formula & space group & functional & result \\
\hline
monoclinic Na$_{2}$MgGeTe$_{4}$ & C2, monoclinic & ML-r2SCAN+rVV10 & hole effective mass 0.82 m_0 \\
trigonal BiFeTeO$_{6}$ & P$\bar{3}$1c, trigonal & ML-r2SCAN+U & hole effective mass 0.96 m_0 \\
monoclinic CuAu$_{2}$F$_{8}$ & C2/m, monoclinic & ML-r2SCAN+rVV10 & hole effective mass 6.1 m_0 \\
monoclinic Pb$_{2}$S$_{3}$ & C2/c, monoclinic & ML-r2SCAN+rVV10 & hole effective mass 0.72 m_0 \\
Si2Ge2SeS7 & P21 & ML-r2SCAN, averaged at 300 K, over all directions & ⟨m$_{h}$*⟩ 2.34 m_0 \\
tetragonal Ca$_{3}$Br$_{6}$F$_{26}$ & P4/mcc, tetragonal & ML-r2SCAN+rVV10 & hole effective mass 12.8 m_0 \\
NaLi2TaO4 & I-42m & ML-r²SCAN & hole effective mass 4.6 m_0 \\
monoclinic NiSb$_{2}$O$_{6}$ & C2/c, monoclinic & ML-r²SCAN & hole effective mass 6.5 m_0 \\
triclinic C$_{10}$H$_{21}$CrO$_{7}$Zn & P$\bar{1}$, triclinic & ML-r2SCAN+rVV10 & hole effective mass 23.2 m_0 \\
tetragonal Pr$_{3}$Mg$_{5}$HF$_{18}$ & P4/m, tetragonal & ML-r²SCAN & hole effective mass 19.3 m_0 \\
monoclinic CrCl$_{2}$·2H$_{2}$O & C2/m, monoclinic & ML-r2SCAN+U+rVV10 & hole effective mass 6.7 m_0 \\
triclinic BaTeAsO$_{2}$F$_{2}$ & P$\bar{1}$, triclinic & ML-r²SCAN & hole effective mass 2.51 m_0 \\